Rough figures, taken from calculations and perturbed at random

hexagonal lanthanum(III) oxide, N-for-O substitution complexed with a N-for-O substitution (N_O–N_O); approximate DFT-HSE06 (remark: N_O–N_O(+4) may not be converged; a level of N_O–N_O may be missing); (3+/4+) thermodynamic transition level above the valence band edge: 1.89 eV
wurtzite aluminium nitride in No. 186, C-for-N substitution complexed with a Hf-for-Al substitution (C_N–Hf_Al); approximate DFT-HSE06; (+/3+) thermodynamic transition level above the valence band edge: 0 eV
α-quartz germanium oxide in No. 152, F-for-O substitution complexed with a N-for-O substitution (F_O–N_O); approximate DFT-HSE06 (remark: the host may rearrange around F_O–N_O(+3); F_O–N_O(+3) may not be converged; F_O–N_O(+1) has rearranged away from the named sites); (+/3+) thermodynamic transition level above the valence band edge: 0.47 eV
rutile stannic oxide in No. 136, N-for-O substitution complexed with a Ta-for-Sn substitution (N_O–Ta_Sn); approximate DFT-HSE06; (0/+) thermodynamic transition level above the valence band edge: 1.4 eV